Estimates, from a fitted model

# ML-estimated static relative permittivity; ML-estimated high-frequency dielectric constant; ML-estimated energy gap [eV]; ML-estimated thermal conductivity [W/(m K)]
Dy<sub>4</sub>TiS<sub>4</sub>O<sub>4</sub> (C2/m, no. 12): 27.4 6.2 0.92 1.71
Ca<sub>2</sub>W<sub>2</sub>O<sub>7</sub>: 22.0 4.90 1.35 2.94
Eu<sub>2</sub>NbErTiO<sub>8</sub>: 33.8 5.01 1.72 1.45
CaLuAlO<sub>4</sub> (I4/mmm, no. 139): 15.9 3.65 6.16 3.76
Ho<sub>2</sub>FeIrO<sub>6</sub>: 17.6 5.5 1.42 3.38
Gd2NiO4: 22.5 4.75 3.54 2.97
Pr<sub>0.9</sub>B<sub>0.1</sub>NbO<sub>4</sub> (C2/c, no. 15): 20.7 4.58 4.27 2.06
Na11I4Br3O11: 6.4 2.75 3.85 1.04
BeAs2: 11.8 10.1 1.22 22.0
RbTbO<sub>2</sub>: 13.2 3.44 5.03 3.23
La<sub>2</sub>ZnZrO<sub>6</sub>: 30.0 4.47 4.63 2.71
Sr3Nb2NiO9: 29.5 4.53 3.27 2.32
BaSiSnO<sub>5</sub>: 11.4 3.17 4.64 2.69
Ba<sub>0.38</sub>Sr<sub>0.62</sub>TiO<sub>3</sub>: 642 5.3 3.36 4.33
Ba5CaZr2Cu2O12: 20.1 4.28 2.23 1.54
NaAg<sub>3</sub>F<sub>4</sub>: 8.0 2.75 3.19 1.03
Fe<sub>2</sub>C<sub>4</sub>SeN<sub>6</sub>: 5.8 3.79 3.28 4.41
Sr<sub>2</sub>CuGe<sub>2</sub>O<sub>7</sub>: 8.8 3.02 2.98 3.03
Ba<sub>3</sub>HoTa<sub>3</sub>O<sub>12</sub>: 28.2 4.13 4.27 1.20
Hf<sub>3</sub>GeO<sub>8</sub>: 18.9 4.36 5.67 4.01
Gd<sub>2</sub>CoO<sub>4</sub>: 20.1 4.59 3.20 2.78
C<sub>0.8</sub>BrN<sub>0.2</sub>: 4.45 3.51 3.77 1.71
Gd<sub>2</sub>FeCo<sub>0.9</sub>Ga<sub>0.1</sub>O<sub>6</sub>: 22.9 5.5 1.74 3.53
Rb<sub>0.8</sub>K<sub>0.2</sub>I (Fm-3m, no. 225): 4.95 2.65 5.66 1.36